Note: every value here is a machine-learned estimate of the named method's result; none was calculated or measured. Some random noise has been added.

ML-predicted r2SCAN predicts the dopant segregation energy (positive if the dopant prefers the semiconductor interior to every interface site) for the S_i defect at the Ge(110) face beneath a layer of TaGe2 (CrSi2 type) (remark: an idealized interface) to be -2.1 eV.
Evaluating the interfacial work of separation (both surfaces relaxed, impurity retained by the one that binds it more strongly) for a film of TiN(001) on TiSi(210) (FeB structure) with N at a coverage of 0.55 ML at the interface (remark: not checked against measurements) with ML-predicted r2SCAN gives about 0.2 J/m2.
The pair binding energy obtained with ML-predicted HSE06 for a single Ga atom replacing Ge immediately neighbouring B at a site normally held by Si in SiGe (F-43m) (remark: all defects neutral) is 0.1 eV.
As for a single Al atom replacing Mg and an interstitial Mn atom side by side in rock-salt MgO, the association energy (energy released on pairing, with all species neutral) with ML-predicted HSE06 comes out at about 2.5 eV.
For the stepwise interstitial binding energy of the W_i defect trapped by a cluster of two Bi substituted next to a vacancy in germanium (remark: all defects neutral), ML-predicted HSE06 yields 2.1 eV.
For a complex of one Sn atom in place of a host Ga atom and In occupying one Ga site at nearest-neighbour separation in GaP, the ML-predicted HSE06 neutral-state binding energy is 0.7 eV.
Checked the ML-predicted HSE06 defect-defect binding energy for one C atom adsorbed on the sheet with the O adatom as its nearest neighbour in monolayer WSe2 (remark: all defects neutral) and got 3.3 eV.
The ML-predicted HSE06 value of the binding energy (cost of moving the two defects far apart, all species neutral) for the first-neighbour pair formed by an interstitial Mn atom and the Si-on-B substitution in BAs is 0.6 eV.
In ML-predicted r2SCAN, the best-site segregation energy associated with substitutional P in the interfacial region of Mo3Si/Si(110) (remark: an idealized interface) is -0.6 eV.
With the ML-predicted r2SCAN functional, the interface segregation energy (lowest-energy interface site minus semiconductor bulk site) for Bi on a host lattice site sitting between the Pt2Si film and the Si(110) surface (remark: an idealized interface) works out to about -1.32 eV.
ML-predicted r2SCAN predicts the segregation energy (minimum dopant energy over interface sites minus its energy within the semiconductor) for the Fe_i defect at the junction of Zn and Si(111) (remark: an idealized interface) to be -1.9 eV.
Property: relaxed film-substrate work of separation; system: an interface holding a sheet density of 1.4e15 F atoms per cm² between Pd(111) and ZnWO4(010) (wolframite structure) (remark: not checked against measurements); ML-predicted r2SCAN value: 0.11 J/m².
Result for the nearest-neighbour pair of one Ti atom in an interstitial position and the Ga-on-W substitution in WSe2 (P63/mmc) (remark: all defects neutral), ML-predicted HSE06 level, pairwise binding energy: 2.41 eV.
The energy of segregation (dopant at the optimal interface site minus dopant in the semiconductor) that ML-predicted r2SCAN assigns to Be occupying one Si site at the boundary between Si(001) and a film of amorphous In0.8Nb0.2O1.7 (remark: an idealized interface; a learned potential made the glass) is -2.3 eV.
For an overlayer of Pd(001) on wurtzite-type ZnO(10-10) with an amount of N equivalent to 0.45 ML at the buried interface (remark: this method failed a lab check: a work of adhesion's change between two substrates), we find the ML-predicted r2SCAN+rVV10 work of adhesion (energy per area to part the interface into relaxed surfaces, leaving the impurity where the energy is lower) to be about 1.2 J/m².
Modelling Mo3Ge on Si(110) with an interstitial Ni atom at the interface (remark: an idealized interface) with ML-predicted r2SCAN, one finds that the segregation energy (energy change on moving the dopant from inside the semiconductor to its most stable interface site) is about -1.3 eV.
